# Properties predicted by machine learning for materials that may not exist (not calculations)

With ML-r²SCAN, we obtain for Y4Ir7Au3O26 (space group Cmmm) a square root of the mean-square Fermi velocity of 1.74 ×10⁵ m/s. With ML-r²SCAN, we obtain for Ir9CrTi2 (space group P4/mmm) a square root of the mean-square Fermi velocity of 4.51 ×10⁵ m/s.